Estimated by a model fitted to DFT

crystal & functional & remark & interfacial work of separation [J/m^2] \\
\hline
Co(10-10) (P6$_3$/mmc) on a ScSe(100) (Fm-3m) substrate & surrogate r2SCAN+rVV10 & - & 2.6 \\
Pt(111) (Fm-3m) on a PbO(100) (Pbcm) substrate & surrogate r2SCAN+rVV10 & this method failed a lab check: work of separation & 1.11 \\
Cmce Ga(111) on P-3m1 TiS2(0001) & surrogate r2SCAN+rVV10 & this method failed a lab check: work of separation & 0.95 \\
Cr$_3$C$_2$(001) (Pnma) on a TiB$_2$(10-11) (P6/mmm) substrate & surrogate r2SCAN+rVV10 & - & 4.57 \\
Sr(111) on an Al-terminated γ-LiAlO2-structured LiAlO$_2$(101) substrate & surrogate r2SCAN+rVV10 & this method failed a lab check: a work of adhesion's change between two substrates & 1.65 \\
Pm-3m SrTl(100) on I4/mcm Ta2B(001) & surrogate r2SCAN+rVV10 & - & 2.66 \\
Pd(111) on CoSi(110) (FeSi structure) & surrogate r2SCAN+rVV10 & this method has passed no lab check, and failed one on pairs that react & 3.9 \\
Mo$_2$C(010) (Pbcn) on an YbIn(110) (Pm-3m) substrate & surrogate r2SCAN+rVV10 & - & 3.16 \\
Pt(111) (Fm-3m) on a Mo$_3$Si(100) (Pm-3n) substrate & surrogate r2SCAN+rVV10 & - & 4.91 \\
Fm-3m Cu(100) on F-43m LiZnN(110) & surrogate r2SCAN+rVV10 & this method failed a lab check: work of separation & 2 \\
PdSb$_2$(100) (Pa-3) on a BaNb$_4$O$_6$(001) (P4/mmm) substrate & surrogate r2SCAN+rVV10 & - & 0.81 \\
TaIr$_3$(111) (Pm-3m) on a Na(110) (Im-3m) substrate & surrogate r2SCAN+rVV10 & - & 1.71 \\
Fm-3m YB12(110) on Fm-3m Xe(110) & surrogate r2SCAN+rVV10 & this method failed a lab check: work of separation & 0.26 \\
HfTe$_3$(001) (P2$_1$/m) on a MoSi$_2$(110) (I4/mmm) substrate & surrogate r2SCAN+rVV10 & - & 1.19 \\
TbZn(100) (Pm-3m) on a Nb(100) (Im-3m) substrate & surrogate r2SCAN+rVV10 & - & 3.24 \\
Rh(001) on a cuprite-structured Cu$_2$O(111) substrate & surrogate r2SCAN+rVV10 & this method failed a lab check: a work of adhesion's change between two substrates & 2.62 \\
HfO$_2$(010) (Pbca) on a BaF$_2$(111) (Fm-3m) substrate & surrogate r2SCAN+rVV10 & - & 1.53 \\
Pbcn W2C(101) on Fm-3m PbS(110) & surrogate r2SCAN+rVV10 & this method failed a lab check: work of separation & 2.06 \\
LaGa$_2$(0001) (P6/mmm) on an YSb(100) (Fm-3m) substrate & surrogate r2SCAN+rVV10 & - & 1.41 \\
W(100) (Im-3m) on a KBr(100) (Fm-3m) substrate & surrogate r2SCAN+rVV10 & this method failed a lab check: work of separation & 0.59 \\
TaS$_2$(0001) (P6$_3$/mmc) on a W(110) (Pm-3n) substrate & surrogate r2SCAN+rVV10 & - & 2.47 \\
Sr(001) on a molybdenum disilicide-structured WSi$_2$(101) substrate & surrogate r2SCAN+rVV10 & this method has passed no lab check, and failed one on pairs that react & 2.16 \\
Pt$_2$B(0001) (P6$_3$/mmc) on a Li(111) (Im-3m) substrate & surrogate r2SCAN+rVV10 & - & 2.96 \\
Os(0001) (P6$_3$/mmc) on a KNO$_3$(11-20) (R3m) substrate & surrogate r2SCAN+rVV10 & this method failed a lab check: work of separation & 1.15 \\